Estimates, from a fitted model

# ML-estimated bandgap [eV]; ML-estimated highest phonon frequency [cm^-1]; ML-estimated Debye temperature [K]; ML-estimated atomic volume [Å³/atom]; ML-estimated melting point [K]
Gd8CrTe13Br0.1Cl0.9: 0.69 200 199 29.1 1543
LiNbSe2O7: 3.80 940 359 13.43 1001
GaO7: 2.76 1300 303 14.21 425
RbInO2: 3.63 490 358 15.44 1717
Sr2.91Eu0.09Al2O6: 5.53 780 467 13.67 1988
NaO0.97Y0.03H: 5.07 3200 382 10.95 693
Bi2Se6O21: 3.54 960 257 14.43 693
TlNi2S3: 0.73 370 213 18.83 1049
CsLuCr2O8: 2.42 990 242 17.33 1290
Cu2ZnSn0.04Si0.96S4 (No. 82): 2.84 510 356 18.28 1375
Ag1.2Cu0.8Ga2SeS3: 2.28 370 268 21.0 1247
Te0.94Se0.06: 0.38 160 152 33.4 661
P5AuS8: 2.09 590 196 22.6 633
La3FeCuO7: 1.69 640 386 12.92 1933
Tb0.95In0.05TlS2: 1.98 270 206 25.9 1544
HZnN: 3.06 2500 400 11.40 979
RbBaSbS4: 2.69 400 172 30.2 1010
Lu0.22Tm0.78VO4: 3.66 900 417 12.96 1996
Mg0.18Ca0.82S: 4.33 310 437 22.0 2293
SnZr0.7Ti0.3Se3: 0.83 280 198 25.3 1184
In3K3Se20Sn7: 1.79 250 160 29.6 923
SrMnZr2CrO9: 1.95 830 482 12.37 1888
Ba3Sc2P4S16: 2.90 600 254 24.4 1248
SnZr0.26Ti0.74O3: 2.08 750 306 15.09 1174